Surrogate-model predictions

When vanadium diffusing interstitially in 4H-silicon carbide (q = +2) is calculated with ML-predicted r2SCAN meta-GGA, the migration barrier is 3.1 eV.
When the Cu_i-F_i complex in m-HfO2 is calculated with ML-predicted HSE06 (remark: shallow levels aren't counted), the (+1/0) level measured from the valence band maximum is 2.62 eV.
We ran ML-HSE06 on the first-neighbour pair formed by the Al-on-Ga substitution and the K_Ga substitutional defect in beta-Ga2O3 [C2/m] and found that its binding energy associated with Al_Ga(0) + K_Ga(-1) → Al_Ga–K_Ga(-1) is 0.2 eV.